Machine-learning estimates, not calculations

1. hafnium dioxide (P21/c, monoclinic), vanadium hopping between interstitial positions, monoclinic, q=+5: surrogate hybrid DFT (HSE06) migration barrier 2.14 eV
2. monoclinic ZrO2, nearest-neighbor pair of Sc in place of one Zr atom and an As atom occupying a Zr site: surrogate HSE06 charge-conserving binding energy for As_Zr(-3) + Sc_Zr(-1) → As_Zr–Sc_Zr(-4) -0.35 eV